Surrogate-model predictions for known or invented materials (not first-principles results):

a-Ga6Ge44Se34Si16; an ML model of a learned potential; density: 4.4 g/cm^3
a-MgSiAlTiOxNy (Mg:Si:Al:Ti = 33:29:26:12, O:N = 72:28); an ML model of a learned potential; density: 3.0 g/cm^3